Formula & Space group & Method & Ranganathan–Ostoja-Starzewski anisotropy index \\
\hline
BaCd$_{3}$Ga intermetallic & I4mm, No. 107 & ML-r2SCAN & 0.66 \\
Cu2NiSi4 & Amm2 & ML-r2SCAN & 1.04 \\
copper nickel palladium oxide (Cu$_{3}$Ni$_{9}$Pd$_{4}$O$_{32}$) & P$\bar{6}$m2, No. 187 & ML-r2SCAN & 0.31 \\
yttrium cobalt boride (YCoB$_{2}$) & Pnma, No. 62 & ML-r2SCAN & 0.233 \\
La3S & Cmcm & ML-r2SCAN & 0.70 \\
wurtzite lithium chloride & - & ML-r²SCAN+rVV10 & 0.274 \\
rubidium hafnium iodide (Rb$_{2}$HfI$_{6}$) & Fm$\bar{3}$m, No. 225 & ML-r²SCAN+rVV10 & 0.78 \\
O$_{18}$H$_{12}$CoN$_{2}$S$_{2}$ & P6$_{2}$22, No. 180 & ML-r²SCAN+rVV10 & 0.75 \\
LaIrLi intermetallic & Pnma, No. 62 & ML-r2SCAN & 0.93 \\
YIn2Cu2O4S2 & I4/mmm & ML-r²SCAN+rVV10 & 0.87 \\
Y$_{5}$Ag$_{2}$AsSe$_{9}$ & Pna2$_{1}$, No. 33 & ML-r2SCAN & 0.273 \\
Sc$_{5}$Ag$_{2}$Cd intermetallic & I4/mcm, No. 140 & ML-r2SCAN & 1.30 \\
CaLa$_{4}$Hf intermetallic & Amm2, No. 38 & ML-r2SCAN & 0.59 \\
Zr24ZnSn6Bi5 & Pbam & ML-r2SCAN & 0.36 \\
Sr2AuSn3 & Cm & ML-r2SCAN & 1.39 \\
SrMgLaAu & P2/c & ML-r2SCAN & 1.04 \\
Ag4Mg4Cu & I4/mmm & ML-r2SCAN & 4.4 \\
CoNi$_{4}$Zn intermetallic & P4/mmm, No. 123 & ML-r2SCAN & 1.49 \\
Mn$_{4}$SiB & P3m1, No. 156 & ML-r2SCAN & 0.45 \\
Ti$_{3}$MnMg$_{2}$Ga$_{3}$ intermetallic & P$\bar{6}$2m, No. 189 & ML-r2SCAN & 0.58 \\
Sc$_{2}$AuZn$_{3}$Ga$_{4}$ intermetallic & P$\bar{4}$m2, No. 115 & ML-r2SCAN & 0.29 \\
Sr$_{6}$La$_{9}$Y$_{5}$Al$_{6}$Ga$_{4}$ & Immm, No. 71 & ML-r2SCAN & 0.37 \\
magnesium rhenium silicide (MgReSi) & P$\bar{6}$2m, No. 189 & ML-r2SCAN & 0.39 \\
AgAu5Sb & P4/mmm & ML-r2SCAN & 0.96 \\